# Properties predicted by machine learning (not first-principles results)

ML-r2SCAN+rVV10 run on glassy tin indium tantalum oxide (In/(Sn+In+Ta) = 0.37, Ta/(Sn+In+Ta) = 0.07) (remark: a learned potential made the glass) finished: Young's modulus = 119 GPa
ML-r2SCAN meta-GGA run on SrZnO2 (strontium zinc oxide) (Cmcm), (011) surface plane finished: surface energy = 1.0 J/m²
ML-HSE06 hybrid DFT run on Ga2BeGeAs4(001) (I-4), from the bulk band edges finished: ionization energy = 5.2 eV
ML-DD-RSH-CAM run on GaPt2Zr2Sb (I-42d), O-on-Sb substitution (remark: further charges may be stable) finished: transition level above valence band (0/-1) = 0.5 eV
ML-r2SCAN meta-GGA run on GeB31CN31 (R3m), neutral vacant N site, at the N-rich extreme finished: formation energy = 5.3 eV
ML-r2SCAN+D4 run on Bi8Se (P-3m1), (0001) surface finished: surface energy = 0.2 J/m²
ML-HSE06 + SOC run on junction between In0.1875Ga0.8125P and AlAs, pseudomorphic on GaAs(110) (remark: this method failed a lab check) finished: electron barrier from the first layer into the second = -0.1 eV
ML-r2SCAN meta-GGA run on TiPtPb (P-4m2), temperature: 300 finished: mean lattice thermal conductivity with one isotope of each element at 300 K by the Boltzmann equation in r2SCAN = 9 W/(m K)
ML-r2SCAN meta-GGA run on Zn16NbSi15O48 (P1) finished: hole mass = 23 m_e
an ML model of the study of adsorption in HSE06 (starting from r2SCAN's structures) run on SnRuMgCu(110) (F-43m) finished: adsorption energy of CO by HSE06 = -2.0 eV
ML-r2SCAN meta-GGA run on TiCr2 contact to GaN(000-1) finished: interface energy = 0.1 J/m²
ML-r2SCAN+U run on V2Rb3F7 (I4/mmm) finished: estimated band gap = 2.7 eV
ML-r2SCAN meta-GGA run on Al4Ti2LaCa2N2(112) (Cmcm) finished: surface energy = 1.2 J/m²
ML-HSE06 hybrid DFT run on glassy S-Si-Ge-Te (33 at.% Si, 12 at.% Ge and 12 at.% Te, balance S) (remark: a learned potential made the glass) finished: estimated gap without tail states = 2.4 eV
ML-r2SCAN+U run on CoMgCaF6 (P-31c), at a temperature of 300 K finished: isotopically pure lattice thermal conductivity = 6 W/(m K)
ML-r2SCAN+rVV10 run on amorphous In73Zn22W5 oxide (remark: a learned potential made the glass) finished: Young's modulus = 103 GPa
ML-r2SCAN meta-GGA run on IrLa5Ge2H (Cmc21) finished: estimated band gap = 0.0 eV
ML-HSE06 hybrid DFT run on TiCuCsSeS2 (Cmcm) finished: estimated band gap = 0.7 eV
ML-r2SCAN meta-GGA run on ZrBaGeF2(11-20) (P3m1) finished: ionization energy = 3.6 eV
ML-r2SCAN meta-GGA run on CrO3 (chromium trioxide) (C2), (100) surface plane finished: surface energy = 0.1 J/m²
ML-r2SCAN+rVV10 run on GaCdAsTe (R3m), neutral vacant Te site, at the Te-rich extreme finished: formation energy = 1.6 eV
ML-r2SCAN meta-GGA run on largely disordered AlSc gate on amorphous ZrO2, with 2 interfacial O atoms per nm² (remark: a learned potential made the glass) finished: unrelaxed work of separation = 4.1 J/m²
ML-r2SCAN meta-GGA run on WZn2SrN4 (Pmn21), at a temperature of 300 K finished: isotopically pure lattice thermal conductivity = 6 W/(m K)
ML-r2SCAN+rVV10 run on Imma Zn2SnO4(101) [spinel (111)] on R-3m Ti8Ge5(01-12) (remark: this method failed a lab check) finished: work of separation = 3.0 J/m²
ML-HSE06 hybrid DFT run on Sb2CuSnO6 (P21/c) finished: estimated band gap = 2.3 eV
ML-r2SCAN meta-GGA run on In3IrPd2 (Immm) finished: formation energy = -0.4 eV per atom
ML-r2SCAN+rVV10 with HSE06 band edges run on Pd(111) in contact with ZrSiO4(100) finished: electron barrier = 2.6 eV
ML-r2SCAN meta-GGA run on PdRhMo2(102) (P4/mmm) finished: surface energy = 2.6 J/m²
an ML model of a learned potential run on glassy SiTaTiON (13.5 at.% Si, 11.2 at.% Ta, 7.4 at.% Ti, 63.8 at.% O and 4.1 at.% N) finished: density = 4.3 g/cm³
ML-r2SCAN+rVV10 run on glassy aluminum magnesium silicon oxide (Al0.9Mg0.06Si0.04O1.49) (remark: a learned potential made the glass) finished: Young's modulus = 155 GPa
ML-HSE06 hybrid DFT run on amorphous Si14Ga7S79 (remark: a learned potential made the glass) finished: estimated gap without tail states = 3.0 eV
ML-r2SCAN meta-GGA run on MoCu2Co2HfO10 (P2) finished: electronic permittivity = 7.6